In place of calculations or measurements, all entries below give a machine-learned model's estimate of what the named method would yield. Some random noise has been added.

The surrogate HSE06 result for the binding energy (positive if they attract) (between neutral defects) of Sc at an interstitial site paired with Pd at an interstitial site in molybdenite (MoS2) (P63/mmc) is 0.5 eV.
Result for the niobium–aluminum complex (Nb_i–Al_Zn) in zinc-blende ZnS (F-43m, no. 216), surrogate HSE06 level, Eb for neutral pair from neutral constituents (> 0 is attractive): about 0.8 eV.
The pairing energy (neutral defects, positive = bound) for a Pd–Si defect pair (Pd$_\text{B}$–Si$_\text{N}$) in h-boron nitride, according to surrogate HSE06, is 5.1 eV.
For the binding energy of the complex for neutral pair from neutral constituents (isolated defects minus complex) for a defect pair of a vanadium substitutional on Ce and the Li interstitial in ceria (CeO2) (No. 225), the surrogate HSE06 value is about 2.1 eV.
The binding energy (positive if they attract) (between neutral defects) for a defect pair of the scandium interstitial and the platinum interstitial in zinc-blende GaSb (F-43m, #216), according to surrogate HSE06, is 1.1 eV.
Surrogate HSE06 predicts the binding energy (positive = bound) for neutral pair from neutral constituents for a defect pair of a Cl interstitial and a B interstitial in CuAu-type In0.5Ga0.5As (chemically ordered alloy) to be about 1.4 eV.
System: the (Mn_Sn + F_O) complex in cassiterite (SnO2); functional: surrogate HSE06; association energy for neutral defects (isolated defects minus complex): 2.4 eV.
With the surrogate HSE06 functional, the E_bind (energy released on pairing) for neutral pair from neutral constituents for a defect pair of interstitial carbon and an interstitial hafnium atom in diamond (C) works out to 4.3 eV.
Modelling Hf in an interstitial position adjacent to H in an interstitial position in bixbyite indium oxide (Ia-3) with surrogate HSE06, one finds that the association energy (neutral pair from neutral constituents, energy released on pairing) is 0.4 eV.
The surrogate HSE06 functional places the neutral-pair binding energy for a pair of adjacent defects in 1L MoS₂ comprising the Mo monovacancy and an adsorbed Ti atom at 7.4 eV.
For the binding energy (positive if they attract) (between neutral defects) for a V_Se-P_W pair in 2H-tungsten diselenide (#194), the surrogate HSE06 value is about 1.3 eV.
The binding energy (drop in energy from two distant neutral defects to one neutral pair) for substitutional H on the S site and Si on the S sublattice in adjacent positions in the 1L MoS₂ lattice, according to surrogate HSE06, is about 0.75 eV.
Using surrogate HSE06, we find that the E_bind (neutral pair from neutral constituents, positive = bound) for substitutional Pt on the Ga site adjacent to substitutional Bi on the Ga site (Pt_Ga–Bi_Ga) in 3C-GaP is 1.0 eV.
For Si on Ga's site next to interstitial W in zinc-blende GaP (F-43m), the binding energy Eb for neutral pair from neutral constituents (positive means attraction) expected from surrogate HSE06 is 0.20 eV.
[surrogate HSE06] The binding energy (positive if they attract) (between neutral defects) for the Nb_{i}–Zn_{Ge} center in quartz-type germanium dioxide is about 8.3 eV.
Surrogate HSE06 puts the binding energy of the complex for neutral pair from neutral constituents (isolated defects minus complex) for substitutional Mn on the Ga site next to substitutional As on the Sb site (MnGa–AsSb) in gallium(III) antimonide at about 0.3 eV.
